Formula & Symmetry & System & Theory & Remark & Result \\
\hline
Tb2NiAs2 & P63/mmc & - & ML-DFT (PBEsol) & - & bulk modulus 104 GPa \\
amorphous Si0.7Al0.3O1.35N0.34 on Ge7Sn & - & - & ML-r²SCAN with hybrid band edges & a learned potential made the glass; this method failed a lab check & electron barrier 4.04 eV \\
MgZn5O6 & Cm & - & ML-hybrid DFT (HSE06) & - & estimated band gap 2.86 eV \\
triclinic H11 N1 O5 Si11 Zn1 & #2 & - & ML-hybrid DFT (HSE06) & - & estimated band gap 3.30 eV \\
monoclinic Be4 Ga2 Mg1 N8 Si2 & #13 & - & ML-DFT (r2SCAN) & - & estimated band gap 4.29 eV \\
yellow TlI (001)/wurtzite-stannite Cu$_2$MgSiS$_4$ (110) & - & - & ML-r²SCAN+rVV10 with HSE06 band edges & - & valence offset (film less substrate) -0.47 eV \\
BaYCuO3 & P2/c & (011) surface, from the bulk band edges & ML-hybrid DFT (HSE06) & - & ionization potential 3.86 eV \\
cubic B6 Co21 Mo2 & #225 & - & ML-DFT (r2SCAN) & - & mean linear thermal expansion at 300 K 10.2 ppm/K \\
triclinic S24 Ti13 & #2 & - & ML-DFT (r2SCAN) & - & shear modulus 34.9 GPa \\
orthorhombic Ni3 Se4 Ta17 & #35 & - & ML-DFT (r2SCAN) & - & estimated band gap 0.00 eV \\
R-3m LiCoO2(10-14)/Fd-3m Mg2GeO4(110) heterointerface & - & - & ML-r²SCAN+rVV10 with HSE06 band edges & - & valence offset (film less substrate) 1.68 eV \\
junction between BaHf$_{0.5}$Ge$_{0.5}$O$_3$ and LaSc$_{0.25}$Y$_{0.75}$O$_3$ on a (001) Sr$_{0.5}$Pb$_{0.5}$HfO$_3$ substrate & - & - & an ML model of a dielectric-dependent hybrid+SOC & this method failed a lab check & hole barrier from the first layer into the second -0.26 eV \\
CaPb3 on α-Ga2O3(0001) & - & - & ML-r²SCAN with HSE06 band edges & this method failed a lab check & electron barrier 0.61 eV \\
TiSb$_2$/Ga$_2$AsSb (001) Schottky junction & - & - & ML-DFT (r2SCAN) & - & interface energy 0.85 J/m² \\
rhombohedral MgCN$_2$ (11$\bar{2}$0) on tetragonal BaNb$_7$O$_9$ (001) & - & - & ML-r²SCAN+rVV10 & this method failed a lab check & work of separation 0.93 J/m² \\
junction between GaAs and In$_{0.5}$Al$_{0.5}$P on a (001) InP substrate & - & - & ML-HSE06+SOC & this method failed a lab check & electron barrier from the first layer into the second 0.38 eV \\
monoclinic Ag2 In2 S3 Se1 & #5 & - & ML-r²SCAN+rVV10 & - & hole mass 0.76 m_e \\
Li2FeCo2AgOF9 & P-1 & - & ML-r²SCAN+U & - & formation energy -2.33 eV/atom \\
ZrTiAl4Ge4 & C2/m & - & ML-vdW-DF-cx & - & estimated band gap 0.00 eV \\
monoclinic Au2 In6 Ir1 O18(1 0 $\bar{2}$) slab & #14 & from the bulk band edges & ML-DFT (r2SCAN) & - & ionization potential 6.61 eV \\
monoclinic Ca2 Nd1 O10 Sb1 V1 Y1 & #7 & - & ML-DFT (r2SCAN) & - & electronic permittivity 4.23 \\
Na2YScAl4Ga4S16 & P1 & N on S's site & ML-DD-RSH-CAM & further charges may be stable & transition level above valence band (0/-1) 1.34 eV \\
rhombohedral Al1 Ca5 N4 & #148 & - & ML-DFT (r2SCAN) & without LO-TO splitting & highest zone-center phonon 714 cm-1 \\
cubic Laves phase MgCu$_2$ (110)/cubic InSb (100) Schottky contact & - & - & ML-r²SCAN+rVV10 with HSE06 band edges & this method failed a lab check & electron barrier -0.08 eV \\
cubic Bi4 Hf3 Ni3(1 1 1) slab & #220 & from the bulk band edges & ML-DFT (r2SCAN) & - & ionization potential 4.50 eV \\
GaW/a-SiO$_2$ stack & - & - & ML-DFT (r2SCAN) & a learned potential made the glass; this method failed a lab check & effective work function 4.32 eV \\
orthorhombic Ac1 Ca2 Cl10 H1 Na4 & #38 & - & ML-r²SCANh & - & electronic permittivity 2.62 \\
ZrCu$_5$/β-Ga$_2$O$_3$ (100) Schottky junction & - & - & ML-DFT (r2SCAN) & - & interface energy -1.15 J/m² \\
cubic LaNi$_2$ (111) on cubic LuS (100), lattice match 2 & - & - & ML-r²SCAN+rVV10 & this method failed a lab check & work of separation 1.58 J/m² \\
monoclinic C3 Cd2 Ge1 N2 O7 & #9 & - & ML-DFT (r2SCAN) & without LO-TO splitting & highest zone-center phonon 1956 cm-1 \\
crystalline Hf$_3$TiC$_4$/a-ZrO$_2$ stack & - & - & ML-DFT (r2SCAN) & a learned potential made the glass & unrelaxed work of separation 2.12 J/m² \\
cubic Hf2 O7 Yb2 & #227 & - & ML-DFT (r2SCAN) & - & electronic permittivity by r2SCAN 4.48 \\